Approximate values: calculated results with some random noise added.

We consider Ca on Y's site next to Zr on Y's site in cubic Y2O3 (Ia-3), for which the approximate HSE06 hybrid DFT binding energy Eb ((Ca_Y–Zr_Y)[+1] from Ca_Y[0] + Zr_Y[+1], > 0 is attractive) is 0.4 eV.
Next is diffusion of interstitial antimony in wurtzite BeO (P63mc, no. 186, triply positive) (remark: In r2SCAN a form with the displaced host atom further from the guest, or the host further rearranged, lies up to 0.1 eV below the lowest compact form), where approximate HSE06 hybrid DFT puts the three-dimensional migration energy at 2.04 eV.
This section concerns a pair made of a missing beryllium atom and a fluorine-on-oxygen substitution in wurtzite BeO (P63mc, no. 186), whose metastable E(-2/-3) - E_VBM in approximate r2SCAN meta-GGA is 8.1 eV.
The approximate r²SCAN with hybrid band edges prediction for the electron injection barrier of the Hf0.7Sr0.3O1.7/4H-SiC insulator-semiconductor interface (remark: a learned potential made the glass; this method failed a lab check: barrier for electrons) is 0.54 eV.
For a pair made of a silicon-on-zirconium substitution and a gallium-on-zirconium substitution in monoclinic ZrO2 (P21/c, no. 14), approximate HSE06 hybrid DFT gives the E_CBM - E(0/-1) as 4.15 eV.
Note on TaO2(100) (P42/mnm)/MgNb2O6(100) (Pbcn) (remark: this method failed a lab check: work of separation): work of separation with approximate r²SCAN+rVV10 is about 1.28 J/m2.
In the case of the ZrO2–crystalline TaZrN2 interface, interfacial oxygen 4.5 nm⁻² (remark: a learned potential made the glass), the rigid work of separation from approximate r2SCAN meta-GGA is 6.1 J/m2.
The predicted binding energy Eb (neutral defects, > 0 is attractive) for a pair made of a titanium-on-hafnium substitution and a strontium-on-hafnium substitution in monoclinic HfO2 (remark: the host may rearrange around Sr_Hf–Ti_Hf(0); the host may rearrange around Sr_Hf(0)), using approximate HSE06 hybrid DFT, is about 1.14 eV.
Turning to H as an interstitial at the interface of Si on Si0.75Ge0.25(001) (0.83×10¹⁴ per cm²) (remark: the alloy is an ordered stand-in), the approximate r2SCAN meta-GGA segregation energy from bulk Si0.75Ge0.25 amounts to about 0.00 eV.
Checked the approximate r2SCAN meta-GGA highest TS energy among impurity hops for diffusion of the Co_Pt-v_Pt complex in fcc Pt (Fm-3m, no. 225) (remark: In r2SCAN the guest polarises the host, so that the supercell has 24 Bohr magnetons at the lowest form, and 20 at the saddle; The program warned of saddle_point at the lowest form or on the highest hop, so an electronic state may not be the lowest) and got 1.64 eV.
We consider Rb2S(110) (Fm-3m)/BiOF(001) (P4/nmm), for which the approximate r²SCAN+rVV10 with HSE06 band edges valence band step from BiOF to Rb2S is about 1.95 eV.
This section concerns a pair made of a missing oxygen atom and a fluorine-on-oxygen substitution in tetragonal SrTiO3 (remark: sensitive to the host's soft mode; the perfect host can distort, which the reference lacks), whose binding energy Eb (neutral defects, > 0 is attractive) in approximate HSE06 hybrid DFT is -0.16 eV.
Result for Cd on Ga's site next to a vacancy of N in wurtzite GaN (P63mc), approximate r2SCAN meta-GGA level, metastable E(+2/+1) - E_VBM: about 0.09 eV.
